Estimates, from a fitted model

Columns: ML-estimated energy of formation [eV/atom]; ML-estimated Debye temperature [K]
Co<sub>2</sub>Pd<sub>5</sub> | -0.03, 330
Pd<sub>5</sub>Ru | 0.06, 320
Co<sub>2</sub>GeV | -0.32, 380
Ir<sub>0.6365</sub>Ti<sub>0.0335</sub>S<sub>2</sub> | -0.49, 360
Zr0.6Sc0.4O1.9259 [P42/nmc] | -3.79, 600
O<sub>9</sub>Sb<sub>2</sub>Se<sub>2</sub> | -1.25, 290
CMo | -0.19, 760
Ag<sub>3</sub>As | 0.03, 190
B<sub>2</sub>Sn | 0.10, 510
GaK<sub>3</sub>O<sub>3</sub> | -1.91, 310
Au<sub>3</sub>Br<sub>12</sub>Fe | -0.32, 120
CdSi2As2O10 | -2.11, 460
AuHf | -0.59, 250
Ge<sub>3</sub>W<sub>2</sub> | -0.01, 430
HO2 | -0.11, 280
Pd<sub>2</sub>Sc | -0.84, 290
CaS<sub>6</sub>Ta<sub>2</sub> | -1.35, 230
Cl<sub>16</sub>CoFe<sub>3</sub>K<sub>5</sub> | -1.59, 210
Ni<sub>5</sub>Ru | 0.03, 440
HfLi<sub>2</sub>N<sub>2</sub> | -1.35, 560
Hf<sub>3</sub>Na<sub>2</sub>O<sub>7</sub> | -3.36, 430
B<sub>6</sub>C<sub>3</sub>Mn<sub>16</sub> | -0.31, 630
TbEuFe2O6 | -2.77, 460
BrSbTe | -0.33, 150